rhombohedral Mn2Co2Pt2SnGe(0001) (R-3m); ML-r²SCAN; surface energy per unit area: 1.37 J/m^2
cubic LiPtCuAl(311) (F-43m); ML-r²SCAN; surface energy per unit area: 1.43 J/m^2
LaHg2 (P63/mmc), (11-22) surface; ML-r²SCAN; surface energy per unit area: 0.79 J/m^2
CaIn (I4/mmm), (001) surface; ML-r²SCAN; surface energy per unit area: 0.72 J/m^2
orthorhombic Sc15SnGe3Ru9(101) (Cmm2); ML-r²SCAN; surface energy per unit area: 1.64 J/m^2
PbTe3 (P4/mmm), (110) surface; ML-r²SCAN; surface energy per unit area: 0.19 J/m^2
monoclinic Sc5HfN6(001) (C2/m); ML-r²SCAN; surface energy per unit area: 2.62 J/m^2
hexagonal Ti4AgGaC2(20-21) (P6_3/mmc); ML-r²SCAN; surface energy per unit area: 1.96 J/m^2